These calculated values have been blurred a little, so none is exact

{"formula": "polar orthorhombic hafnium dioxide", "sg": "Pca2₁", "case": "substitutional nitrogen impurity at the oxygen site next to a substitutional yttrium impurity at the hafnium site (N(O)–Y(Hf))", "xc": "approximate HSE06 hybrid DFT", "binding energy (positive if they attract) (N_O(+3) + Y_Hf(-1) → N_O–Y_Hf(+2)) [eV]": 0.25}
{"formula": "sapphire (aluminium oxide)", "case": "substitutional calcium impurity at the aluminum site next to a substitutional lanthanum impurity at the aluminum site (Ca(Al)–La(Al))", "xc": "approximate HSE06 hybrid DFT", "binding energy (positive if they attract) (between neutral defects) [eV]": 0.99}